ML-r²SCAN on a learned potential's paths predicts that Pt migration by the interstitial mechanism in Pt3CuAg5 [P-62m] (path: the easiest) has a migration barrier of 0.72 eV.
ML-r²SCAN+rVV10 with HSE06 band edges predicts that a film of Ag(111) on SiSe2(100) (remark: this method failed a lab check) has an n-type Schottky barrier height of 0.34 eV.
ML-DFT (r2SCAN) gives the (0 0 1) surface of SO2Cl2 (sulfuryl chloride) [Fdd2, No. 43] (from the bulk band edges) an E_vac − E_VBM of 8.16 eV.
ML-DFT (r2SCAN) predicts that the (10-10) surface of Zr6AsS4 [P-62m, No. 189] has a WF of 3.61 eV.
ML-HSEsol gives Ba16Si3ZrTi12O48 [I4mm] a formation energy per atom of -3.30 eV atom⁻¹.
ML-r²SCAN+U and HSE06 gives the calcium nickel oxide CaNi2O4 [I41/amd, No. 141] an εs of 11.1.
ML-r²SCAN with HSE06 band edges gives Sr substituting for Ag in silver copper oxide AgCu3O2 [R-3m, No. 166] (growth conditions most conducive to defect formation) (remark: further charges may be stable) a defect formation energy at mid-gap of 1.66 eV.
ML-r²SCAN+rVV10 gives the (1 0 -1) surface of Al4Sb2Te2Se [Cc, No. 9] an E_vac − E_VBM of 5.42 eV.
ML-r²SCAN with HSE06 band edges predicts that the AuIn2/Ge(111) interface (remark: this method failed a lab check) has an n-type Schottky barrier height of 0.70 eV.
ML-DFT (r2SCAN) predicts that the (1 1 1) surface of intermetallic CaNb24Mo7 [Fm-3m, No. 225] has a specific surface energy of 2.31 J/m².
ML-hybrid DFT (HSE06) gives AlSbSeS3 [C2/m] an estimated energy gap of 1.24 eV.
ML-r²SCAN+rVV10 with HSE06 band edges gives La2Zr2O7(110) deposited on MgMoN2(10-12) a valence band step from the substrate to the film of -3.25 eV.
ML-DFT (r2SCAN) predicts that the (1 1 1) surface of HgGe2O5 [C2/c, No. 15] has a specific surface energy of 0.80 J/m².
ML-r²SCAN+rVV10 with HSE06 band edges gives the Ru(10-10)–ML GeSe interface (remark: this method failed a lab check) an n-type Schottky barrier height of 0.67 eV.
an ML model of the study of adsorption in HSE06+D4 (starting from r²SCAN's structures) gives the (0001) surface of Cd4Ti8N7 [P-3m1] a sulfur adsorption energy E_ads at the HSE06-D4 level of -0.41 eV.
ML-DFT (r2SCAN) gives the (20-21) surface of VMg2 [P63/mmc] a specific surface energy of 1.05 J/m².
ML-DFT (r2SCAN) predicts that the (0 0 1) surface of barium iridium oxide Ba3IrO5 [Pnma, No. 62] has an E_vac − E_VBM of 1.89 eV.
ML-DFT (r2SCAN) predicts that Ag16Zn8ZrSi7O32 [P1, No. 1] has an εs of 10.8.
ML-r²SCAN+rVV10 with HSE06 band edges predicts that Ag(111) on PbF2(110) (fluorite structure) has an n-type Schottky barrier height of 2.47 eV.
ML-r²SCAN+rVV10 gives a-In44Ge9Si13Te34 (at.%) (remark: a learned potential made the glass) a mass per unit volume of 5.73 g/cm3.
ML-DFT (r2SCAN) predicts that Ba2PdAu [P21/m] has a formation energy per atom of -0.70 eV atom⁻¹.
ML-DFT (r2SCAN) predicts that amorphous SiO2/HfO2 with a mixed-oxide dipole layer (50% Ag, 50% Na, 10.9×10¹⁴ cations/cm²) (remark: a learned potential made the glass; this method failed a lab check; the HfO2 is largely crystalline) has a threshold voltage shift of -1.297 V.
ML-DFT (r2SCAN) predicts that Hf3Ga4Ag2Pt2 [Immm] has a plasma frequency ωp of 3.11 eV.
ML-r²SCAN+rVV10 gives a-(In2O3)0.653(GeO2)0.347 (remark: a learned potential made the glass) a Young's modulus of 101 GPa.